# Approximate values from a learned model for known or invented materials (not simulated directly)

When Na₆MnF₈ (Fm3̄m) is calculated with ML-r2SCAN+U, the electron band mass is 0.57 m_0.

We ran ML-r2SCAN meta-GGA on Ca₂NpTl₃Se₂S₄ (P6₃mc) and found that its electron band mass is 6.0 m_0.

We ran ML-r2SCAN+rVV10, without spin-orbit coupling, over all directions on SrZnAl2S5 (R3c) and found that its electron band mass is 0.42 m_0.

We ran ML-r2SCAN+rVV10 on Ca₂SbBr (R3̄m) and found that its electron band mass is 0.43 m_0.

We ran ML-r2SCAN+rVV10 on NaPbPaS₄ (Imma) and found that its electron band mass is 9.8 m_0.

We ran ML-r2SCAN+rVV10 on H19W2C20Cl3O7 (Pnma) and found that its electron band mass is 9.2 m_0.

When Cs2CrF6 (I4/mmm) is calculated with ML-r2SCAN meta-GGA, the electron band mass is 28 m_0.

We ran ML-r2SCAN meta-GGA on RbZn₂(BO₃)Cl₂ (R32) and found that its electron band mass is 0.50 m_0.

We ran ML-r2SCAN+rVV10 on Cs₂Cu₂MgI₃Br₃ (P2₁/m) and found that its electron band mass is 0.34 m_0.

We ran ML-r2SCAN meta-GGA on LiGaW2O8 (C2/c) and found that its electron band mass is 3.0 m_0.

When SrSn₂Se₃ (Immm) is calculated with ML-r2SCAN+rVV10, the electron band mass is 0.186 m_0.

We ran ML-r2SCAN meta-GGA on K6V4Co6Pd3Au4O32 (P-1) and found that its electron band mass is 9.6 m_0.

When CaNiRu₂O₈ (C2/m) is calculated with ML-r2SCAN+U, the electron band mass is 4.4 m_0.

We ran ML-HSE06 with spin-orbit coupling where it matters, over all directions on Ba(OCN)I (Pnma) and found that its electron band mass is 0.91 m_0.

When KLiO₂ (Pm) is calculated with ML-r2SCAN meta-GGA, the electron band mass is 0.98 m_0.

We ran ML-r2SCAN meta-GGA on BeSiAs₂ (I4̄2d) and found that its electron band mass is 0.36 m_0.